compound, symmetry, theory, Fermi-level density of states [per eV per atom]
ScCrO, P4/nmm, ML-r2SCAN meta-GGA, 0.26
CuAl3, Pnma, ML-r2SCAN meta-GGA, 0.28
Pd5Pt2Cu5, C2/m, ML-r2SCAN meta-GGA, 0.7
Mg15Cu18Pd5Ru4Pt6, Pmc21, ML-r2SCAN meta-GGA, 0.36
CaNb2ZnIn, I-4m2, ML-r2SCAN meta-GGA, 0.61
LaGe2As3Pt15Au9, P4/mmm, ML-r2SCAN meta-GGA, 0.37
Y2HfV3Sb5P15, P3m1, ML-r2SCAN meta-GGA, 0.20
HfRhPt4, C2/m, ML-r2SCAN meta-GGA, 0.8
Hf6RuBi2, P-62m, ML-r2SCAN meta-GGA, 0.64
SrMn2GaGe, I4mm, ML-r2SCAN meta-GGA, 0.35
In2LaBO, P4/mmm, ML-r2SCAN meta-GGA, 0.29
PrRh4B4, P42/nmc, ML-r2SCAN meta-GGA, 0.50
Co2CuGe2, P-6m2, ML-r2SCAN meta-GGA, 0.41
Nb5La4P4, I4/m, ML-r2SCAN meta-GGA, 0.61
KMo6N9, P-62m, ML-r²SCAN+rVV10, 0.24
Ba2Pd7ZnP3, I-4m2, ML-r2SCAN meta-GGA, 0.43
Nb2PdS6, C2/m, ML-r²SCAN+rVV10, 0.12
RhNi12Ge3, P4/mmm, ML-r2SCAN meta-GGA, 0.8
WSc2Sn, Pnma, ML-r2SCAN meta-GGA, 0.46
Li3Y3Ho3Sn4Rh10, Pmm2, ML-r2SCAN meta-GGA, 0.37
Al6NbRh5, Immm, ML-r2SCAN meta-GGA, 0.29
Mg2ZrFeRh4, P4/mmm, ML-r2SCAN meta-GGA, 0.20
ThSiSe, I4/mmm, ML-r2SCAN meta-GGA, 0.15
Ca2SrPd2, Immm, ML-r2SCAN meta-GGA, 0.44